compound  symmetry  case  theory  remark  defect formation energy E_f (E_F at midgap, most favorable chemical potentials) [eV]
monoclinic Zn2SnSiN4  Pc  Ga_Si  an ML model of the study of a defect (r²SCAN+rVV10, against HSE06's band edges, with one trapped carrier's self-interaction removed)  further charges may be stable  0.99